{"compound": "monoclinic In7GaSe8S3", "space_group": "P21/c, no. 14", "method": "ML-r2SCAN+rVV10", "predicted E_g (direct) [eV]": 1.1}
{"compound": "monoclinic Sb4TeS5", "space_group": "P21, no. 4", "method": "ML-r2SCAN+rVV10", "predicted E_g (direct) [eV]": 1.4}
{"compound": "trigonal MnCu2Si2Te3S3", "space_group": "P-31m, no. 162", "method": "ML-SCAN", "predicted E_g (direct) [eV]": 1.2}
{"compound": "tetragonal CsZnSb", "space_group": "I4/mmm, no. 139", "method": "ML-r2SCAN+rVV10", "predicted E_g (direct) [eV]": 0.7}
{"compound": "Ba2Zn2P3", "space_group": "C2/m", "method": "ML-DFT-HSE06", "predicted E_g (direct) [eV]": 0.7}
{"compound": "monoclinic AgLaMo2O8", "space_group": "P2/c, no. 13", "method": "ML-DFT-HSE06", "predicted E_g (direct) [eV]": 3.6}
{"compound": "tetragonal Sb2Mo4W3O24", "space_group": "P4/mmm, no. 123", "method": "ML-r2SCAN+U", "predicted E_g (direct) [eV]": 1.6}
{"compound": "tetragonal FrRb3Cr2Pb9O20", "space_group": "P-4m2, no. 115", "method": "ML-DFT-HSE06", "predicted E_g (direct) [eV]": 1.8}